Estimates, from a fitted model

For each compound: ML-estimated C_11 [gigapascals]; ML-estimated thermal conductivity λ [W m⁻¹ K⁻¹]; ML-estimated bulk modulus [GPa]; ML-estimated T_m [K]
Zn23Ni54O23 | 230, 20.3, 162, 1372
K0.96Rb0.04Cl | 40, 4.33, 17.9, 998
Mg4LaEu2Sb4As | 90, 1.78, 41.8, 1486
TmNi2CO2 | 300, 12.0, 165, 1632
R-3 TePd2O4 | 100, 2.94, 67, 1139
Co3Ta2S8 | 59, 3.02, 39.4, 1400
Mo3S6.3Se0.7 | 190, 19.8, 53, 1371
TiMn0.0788B1.8912 | 598, 63, 242, 3116
Cs3Li2ZnBr7 | 24, 0.392, 12.8, 744
Cl2Te | 23, 1.22, 14.9, 481
molybdenum monocarbide | 618, 130, 351, 2913
MgP2 | 76, 7.2, 51, 1277
Ti0.54V0.54Nb0.9Cr4.02 | 310, 26.1, 212, 1895
Ti0.68V0.32 | 140, 14.9, 114, 1633
TbCoAl | 140, 9.8, 84, 1391
NdN2 | 230, 8.5, 137, 1771
P3121 SiS1.98O0.02 | 37, 3.76, 21.7, 1207
NdPt4Sb12 | 150, 2.91, 98, 1244
C2Sc | 220, 56, 125, 2267
Al3In4As7 | 100, 6.1, 67, 1325
LaOBi0.25Nd0.75S2 | 140, 1.03, 79, 1723
Mn2.43Fe0.47Ca0.12Al1.98Si2.76Ge0.24O12 | 300, 3.93, 178, 1667
AlW3N7 | 320, 11.7, 213, 1861
niobium sesquioxide | 300, 6.0, 179, 2133
La1.92Zn0.08Pt2O7 | 250, 4.30, 175, 1882
HfSb7W3 | 210, 5.4, 123, 1677
Fm-3m Sr0.75Ca0.25Cl2 | 65, 1.27, 34.1, 1060
Mg2PbO4 | 210, 5.7, 137, 1756
Si0.84Ge0.16 | 160, 38.7, 92, 1466
Mo0.9Sb0.1 | 400, 21.3, 238, 2304
Zr0.9Ti0.1C0.94 | 460, 27.0, 220, 3430
AgI0.9Cl0.1 | 32, 0.178, 26.6, 693